Neural-network predictions for materials that may not exist (not simulated directly):

ML-r2SCAN+rVV10 run on YPO4(110) (I41/amd)/Ni2Ge(101) (Pnma) (remark: this method failed a lab check) finished: work of separation = 0.86 J/m²